Predictions of a model fitted to DFT for possibly hypothetical materials (not first-principles results)

ML-r2SCAN+rVV10 run on Ca9Ga2Sn9Bi6Pd in Pm finished: Fermi-level density of states g(EF) in the presence of SOC = 0.271 per eV per atom
ML-r2SCAN+U run on La4CuMn3O12 in P-1 finished: Fermi-level density of states g(EF) in the presence of SOC = 0.074 per eV per atom
ML-r²SCAN run on Ba2RuPt2 in Immm finished: Fermi-level density of states g(EF) in the presence of SOC = 0.559 per eV per atom
ML-r²SCAN run on TaNbZnMn in P4mm finished: Fermi-level density of states g(EF) in the presence of SOC = 0.424 per eV per atom